Estimated by a model fitted to DFT

PbFCl-type NdSF(001) covered by hexagonal WSe₂(0001) by ML-r2SCAN+rVV10 => interfacial work of separation 0.3 J m⁻²
tetragonal CoPt(100) covered by bcc Mo(100) by ML-r2SCAN+rVV10 => interfacial work of separation 4.86 J m⁻²
Pm-3m ZrIr3(111) on Fm-3m Ca(110) by ML-r2SCAN+rVV10 => interfacial work of separation 2.57 J m⁻²
cubic Laves phase ScNi₂(111) covered by monoclinic Nb₆C₅(110) by ML-r2SCAN+rVV10 => interfacial work of separation 3.75 J m⁻²
Sb(0001)/BaO-terminated BaTiO₃(001) interface by ML-r2SCAN+rVV10 (remark: this method failed a lab check: a work of adhesion's change between two substrates) => interfacial work of separation 0.38 J m⁻²
Im-3m V(110) on P63/mmc Nd(0001) by ML-r2SCAN+rVV10 => interfacial work of separation 3.06 J m⁻²
tetragonal AgLaOS(102) covered by monoclinic Ni₃Sn₄(001) by ML-r2SCAN+rVV10 (remark: this method failed a lab check: work of separation) => interfacial work of separation 1.28 J m⁻²
I4/mmm SrGa4(112) on Fd-3m LaMg2(100) by ML-r2SCAN+rVV10 => interfacial work of separation 1.88 J m⁻²
hexagonal YCu₅(0001) covered by tetragonal Ta₂Se(001) by ML-r2SCAN+rVV10 => interfacial work of separation 1.29 J m⁻²
bcc Li(100) covered by cubic Fe(100) by ML-r2SCAN+rVV10 => interfacial work of separation 2.19 J m⁻²
orthorhombic YGe(010) covered by cubic Nb₃Pt(100) by ML-r2SCAN+rVV10 => interfacial work of separation 3.32 J m⁻²
orthorhombic SrCO₃(001) covered by trigonal CaMg₂N₂(0001) by ML-r2SCAN+rVV10 => interfacial work of separation 0.76 J m⁻²
hexagonal Na₃As(0001) covered by rhombohedral Ni₃C(011̄2) by ML-r2SCAN+rVV10 (remark: this method failed a lab check: work of separation) => interfacial work of separation 1.77 J m⁻²
P63/mmc AuSn(10-10) on P63/mmc MoS2(0001) by ML-r2SCAN+rVV10 (remark: this method failed a lab check: work of separation) => interfacial work of separation 0.46 J m⁻²
cubic Cs₂PbCl₆(100) covered by tetragonal TmOI(001) by ML-r2SCAN+rVV10 => interfacial work of separation 0.15 J m⁻²
Pm-3m BaNbO3(100) on C2/m TiO(20-1) by ML-r2SCAN+rVV10 => interfacial work of separation 3.42 J m⁻²
monoclinic TiO(201) covered by orthorhombic NiGe(011) by ML-r2SCAN+rVV10 => interfacial work of separation 2.53 J m⁻²
rhombohedral CuRhO₂(011̄2) covered by tetragonal Zr₂Ni(101) by ML-r2SCAN+rVV10 (remark: this method failed a lab check: work of separation) => interfacial work of separation 3.95 J m⁻²
trigonal Hf₂N₂S(011̄1) covered by hexagonal Ru(101̄0) by ML-r2SCAN+rVV10 (remark: this method failed a lab check: work of separation) => interfacial work of separation 2.4 J m⁻²
tetragonal Zr₃Te(110) covered by orthorhombic YSi(001) by ML-r2SCAN+rVV10 => interfacial work of separation 3.14 J m⁻²
Im-3m Ta(110) on I-42d ZnSnSb2(110) by ML-r2SCAN+rVV10 (remark: this method failed a lab check: work of separation) => interfacial work of separation 2.45 J m⁻²
P4mm BaTiO3(110) on P-4m2 InGaAs2(112) [zincblende (110)] by ML-r2SCAN+rVV10 => interfacial work of separation 1.14 J m⁻²
tetragonal MgSiAs₂(100) covered by orthorhombic W₂C(101) by ML-r2SCAN+rVV10 (remark: this method failed a lab check: work of separation) => interfacial work of separation 3.23 J m⁻²
I4/mcm CuAl2(211) on F-43m CdSe(110) by ML-r2SCAN+rVV10 (remark: this method failed a lab check: work of separation) => interfacial work of separation 0.9 J m⁻²
trigonal BaMg₂As₂(0001) covered by kagome CoSn(0001) by ML-r2SCAN+rVV10 (remark: this method failed a lab check: work of separation) => interfacial work of separation 1.48 J m⁻²
Pm-3m YAg(100) on I4/mmm Gd2BiO2(103) by ML-r2SCAN+rVV10 => interfacial work of separation 2.43 J m⁻²
tetragonal InGaP₂(001) [zincblende (100)] covered by cubic ScSb(100) by ML-r2SCAN+rVV10 (remark: this method failed a lab check: work of separation) => interfacial work of separation 1.27 J m⁻²
Fm-3m Co2FeAl(111) on Im-3m Cr(100) by ML-r2SCAN+rVV10 => interfacial work of separation 4.55 J m⁻²
antifluorite Na₂O(110) covered by cubic InSb(110) by ML-r2SCAN+rVV10 => interfacial work of separation 0.78 J m⁻²
tetragonal Ca₄As₂O(001) covered by cubic HfRu(100) by ML-r2SCAN+rVV10 (remark: this method failed a lab check: work of separation) => interfacial work of separation 2.21 J m⁻²
tetragonal AgGaSe₂(101) covered by fcc Au(110) by ML-r2SCAN+rVV10 (remark: this method failed a lab check: work of separation) => interfacial work of separation 1.17 J m⁻²
cubic Laves phase ZrW₂(110) covered by fcc Pd(110) by ML-r2SCAN+rVV10 => interfacial work of separation 5.99 J m⁻²